formula  method  remark  dens. [g/cc]
amorphous Zr59B26Ti8Zn7  ML-r2SCAN meta-GGA  a learned potential made the glass  6.1
amorphous 68.4TeO2-12.5In2O3-9.9K2O-9.2B2O3 (mol%)  ML-r2SCAN+rVV10  a learned potential made the glass  5.0
amorphous 61.1ZrO2-23.6Al2O3-15.3Ga2O3 (mol%)  ML-r2SCAN+rVV10  a learned potential made the glass  4.7
amorphous Sb22Sn11Se67  ML-r2SCAN+rVV10  a learned potential made the glass  5.1
amorphous Hf oxynitride with 63% N  ML-r2SCAN+rVV10  a learned potential made the glass  10.2
amorphous Si73B27 oxynitride with 17% N  ML-r2SCAN+rVV10  a learned potential made the glass  2.2
amorphous As38Te49Se13  ML-r2SCAN+rVV10  a learned potential made the glass  5.2
amorphous 27.8In2O3-54.3ZnO-13.2SiO2-4.6Ga2O3 (mol%)  ML-r2SCAN+rVV10  a learned potential made the glass  5.8
amorphous 46.4HfO2-19Nb2O5-34.5ZrO2 (mol%)  ML-r2SCAN+rVV10  a learned potential made the glass  6.6
amorphous 51CaO-49TeO2 (mol%)  ML-r2SCAN+rVV10  a learned potential made the glass  4.5
amorphous 52.7Al2O3-35.1SrO-12.2TiO2 (mol%)  ML-r2SCAN+rVV10  a learned potential made the glass  3.4
amorphous As6Te59S35  ML-r2SCAN+rVV10  a learned potential made the glass  4.7
amorphous Zr62P33Co5  ML-r2SCAN meta-GGA  a learned potential made the glass  6.1
amorphous P59Zn23Ge10La8 oxide  ML-r2SCAN+rVV10  a learned potential made the glass  3.4
amorphous In31Ge13Se56  ML-r2SCAN+rVV10  a learned potential made the glass  5.4
amorphous Hf65B29P6  ML-r2SCAN meta-GGA  a learned potential made the glass  12.4
amorphous Y0.55Al0.45O0.797N0.468  ML-r2SCAN+rVV10  a learned potential made the glass  4.3
amorphous 87BaO-13Al2O3 (mol%)  ML-r2SCAN+rVV10  a learned potential made the glass  5.2
amorphous Cr61Ge24Si15 oxide  ML-r2SCAN+rVV10  a learned potential made the glass  3.7
amorphous 62GeO2-38MgO (mol%)  ML-r2SCAN+rVV10  a learned potential made the glass  4.1
amorphous Si0.88Ba0.12O0.752N0.752  ML-r2SCAN+rVV10  a learned potential made the glass  3.2
amorphous La53Co39Ge8 oxide  ML-r2SCAN+rVV10  a learned potential made the glass  6.0
amorphous P12Se79W9  ML-r2SCAN+rVV10  a learned potential made the glass  4.4
amorphous In54Sn26Ga20 oxide  ML-r2SCAN+rVV10  a learned potential made the glass  6.5
amorphous Al71Zr29 oxynitride with 58% N  ML-r2SCAN+rVV10  a learned potential made the glass  4.0
amorphous Ge47As32Te21  ML-r2SCAN+rVV10  a learned potential made the glass  5.3
amorphous Sn67Zn19Ni9Ga5 oxide  ML-r2SCAN+rVV10  a learned potential made the glass  6.4
amorphous Hf42Al32Zr17Si9 oxynitride with 20% N  ML-r2SCAN+rVV10  a learned potential made the glass  6.6
amorphous Pb19Se56Te25  ML-r2SCAN+rVV10  a learned potential made the glass  5.7
amorphous Ag27Se45S28  ML-r2SCAN+rVV10  a learned potential made the glass  5.2
amorphous Si0.9Ca0.1O0.502N0.932  ML-r2SCAN+rVV10  a learned potential made the glass  2.9
amorphous Zr62Y31Ti7 oxide  ML-r2SCAN+rVV10  a learned potential made the glass  5.3